Ca8Zn4AsP7 (C2/c) | ML-r²SCAN+rVV10 (remark: without LO-TO splitting) | highest Γ-point phonon frequency 333 cm-1
Nb₂Sn₃Sb₆MoO₂₄ (P-1, #2) | ML-r2SCAN (remark: without LO-TO splitting) | highest Γ-point phonon frequency 898 cm-1
Mn₃PaO₈ (Cmmm, #65) | ML-r²SCAN+U (remark: without LO-TO splitting) | highest Γ-point phonon frequency 733 cm-1
KPbPS₄ (P2₁2₁2₁, #19) | ML-r²SCAN+rVV10 (remark: without LO-TO splitting) | highest Γ-point phonon frequency 574 cm-1